Within ML-r²SCAN with HSE06 band edges, ZrN on AlGaN2(10-10) (remark: this method failed a lab check) is found to have a Φ$_{Bn}$ of 1.43 eV.